Machine-learning estimates, not calculations

[estimated r2SCAN+rVV10] Al(111) deposited on SnS2(0001) (remark: this method failed a lab check: work of separation): work of separation = 1.5 J m⁻²